Compound & Symmetry & Functional & Predicted bandgap [eV] \\
\hline
Sr$_{2}$CoRu$_{3}$Si$_{4}$ & P-4m2, no. 115 & ML-HSE06 & 0.00 \\
orthorhombic amminetrihydridoboron & - & ML-HSE06 & 7.53 \\